# Properties predicted by machine learning for known or invented materials

With ML-HSE06 hybrid DFT, we obtain for B1 H10 Li4 N3 in I213 a predicted VBM–CBM gap of 5.41 eV.

Calculations on Cd1 K8 S10 Sn4 Te3 in C2 with ML-HSE06 hybrid DFT yield a predicted VBM–CBM gap of 2.87 eV.

With ML-DD-r²SCANH with spin-orbit coupling, we obtain for B1 Ga1 La2 Na2 O11 Ti2 in Cm a predicted VBM–CBM gap of 4.77 eV.

Calculations on P1 S3 Sc8 Se3 in R-3m with ML-HSE06 hybrid DFT yield a predicted VBM–CBM gap of 0.00 eV.